Rough figures, taken from calculations and perturbed at random.

Based on approximate r2SCAN, the migration barrier (in all three dimensions) for migration of the Cl interstitial in zinc blende GaP (q=+1) is estimated at about 1.22 eV.
For diffusion of O-site F via O vacancies in tetragonal TiSrO3 (q=+3) (remark: The guest and the vacancy have formal charges of one sign, so they may repel, and be kept together only by the definition), we find the approximate r2SCAN migration barrier (in all three dimensions) to be about 0.2 eV.
In approximate HSE06, the migration barrier (in all three dimensions) associated with migration of the La interstitial in zinc blende ZnTe (q=+3) (remark: The r2SCAN search in the smaller supercell gave a path whose top lies 0.3 eV above this path's highest saddle in that same cell) is 0.90 eV.
The migration barrier (in all three dimensions) that approximate r2SCAN assigns to Be migration by the vacancy mechanism in ZnS (F-43m, zinc-blende, on Zn's site, paired with a vacancy of Zn, charge -2) is 1.65 eV.
In the case of As migration by the interstitial mechanism in Si (Fd-3m, diamond-cubic, charge -1), the migration barrier (in all three dimensions) from approximate HSE06 is 0.72 eV.
At the approximate HSE06 level, the migration barrier (in all three dimensions) for migration of the Zr interstitial in rhombohedral TaLiO3 (q=+4) (remark: The r2SCAN search in the smaller supercell gave a path whose top lies 0.2 eV above this path's highest saddle in that same cell; In r2SCAN the search met a form with two or more host atoms on other elements' sites, 1.7 eV under the path's top) is about 4.03 eV.
In the approximate HSE06 description of migration of the Ge interstitial in tetragonal TiSrO3 (q=+4), the migration barrier (in all three dimensions) is 1.1 eV.
The value we adopt for the approximate r2SCAN migration barrier (along [0 1 0]) of migration of the C interstitial in β-Ga2O3 (q=+4) is 0.91 eV.
Modelling diffusion of Si-site C via Si vacancies in diamond-cubic Si (q=-1, unpaired electrons: 1) with approximate HSE06, one finds that the migration barrier (in all three dimensions) is about 2.4 eV.
If you need the migration barrier (in all three dimensions) for diffusion of Ca-site Li via Ca vacancies in fluorite-type CaF2 (q=-3) (remark: The guest and the vacancy have formal charges of one sign, so they may repel, and be kept together only by the definition), approximate HSE06 gives 1.4 eV.
The short answer is that the approximate HSE06 migration barrier (within the (0 0 1) plane) for migration of the Fe interstitial in wurtzite ZnO (q=+2, unpaired electrons: 4) is about 0.78 eV.
Next is diffusion of Ga-site Sc via Ga vacancies in zinc blende GaSb (q=-3), where approximate r2SCAN puts the migration barrier (in all three dimensions) at 1.6 eV.
With approximate HSE06, the migration barrier (along [0 0 1]) for Sb migration by the interstitial mechanism in SnO2 (P42/mnm, rutile, charge +5) (remark: In r2SCAN a form with the displaced host atom further from the guest, or the host further rearranged, lies up to 0.4 eV below the lowest compact form) is about 1.7 eV.
For migration of the Ge interstitial in garnet Al5Y3O12 (q=+2), approximate HSE06 gives the migration barrier (along [1 1 -1]) as 1.12 eV.
With approximate r2SCAN, the migration barrier (in all three dimensions) for diffusion of O-site Cl via O vacancies in anatase TiO2 (q=+3) (remark: The r2SCAN search in 96 sites also met a path whose top is at only about 1.5 eV) is about 1.96 eV.
